ML estimates for known or invented materials (not calculations).

## hexagonal WZnSn in P6_3/mmc
ML-r2SCAN results
plasma frequency: 3.95 eV

## orthorhombic Sr2Pt2Zn in Immm
ML-r2SCAN results
plasma frequency: 4.65 eV

## orthorhombic Ba3Ag2SnAu3 in Cmmm
ML-r2SCAN results
plasma frequency: 3.08 eV

## tetragonal Nb2Si3P3Pd6O3 in I4mm
ML-r2SCAN results
plasma frequency: 3.33 eV